Q: What does ML-DD-RSH-CAM give for an interstitial H atom in In$_4$AsP$_3$ (space group Amm2) (remark: further charges may be stable)?
A: The trap level E$_t$ − E$_v$ (0/+1) is 1.11 eV.

Q: What does ML-r2SCAN give for the Mg_Ga–Ga_Mg double antisite in MgGa (space group P2$_1$3) (charge: 0)?
A: The antisite pair formation energy (nearby sites) is 0.68 eV.

Task: estimate the ML-r2SCAN result for amorphous Nb26Te30Se44 (remark: a learned potential made the glass).
Answer: static relative permittivity ε$_r$ 19.1

Task: estimate the ML-r2SCAN result for La(CN$_2$)Br (100) (space group P2$_1$/m).
Answer: E$_{vac}$ − E$_{VBM}$ 6.78 eV

Q: What does ML-r2SCAN with HSE06's shift give for a-TiO$_{0.8}$N$_{0.8}$ (remark: a learned potential made the glass; this method failed a lab check)?
A: The predicted Tauc optical gap is 2.86 eV.

Q: What does ML-r2SCAN give for MoMnAs$_2$ (space group Pmn2$_1$)?
A: The bulk modulus is 119 GPa.

Q: What does ML-r2SCAN+rVV10 with HSE06 band edges give for monolayer Bi2Te3 on Rh(100) (remark: this method failed a lab check)?
A: The n-type barrier height is -0.51 eV.

Task: estimate the ML-HSE06 + SOC result for In0.5625Al0.0625Ga0.375As/GaAs on InP(001) (remark: this method failed a lab check).
Answer: valence-band edge of In$_{0.5625}$Al$_{0.0625}$Ga$_{0.375}$As above that of GaAs -0.19 eV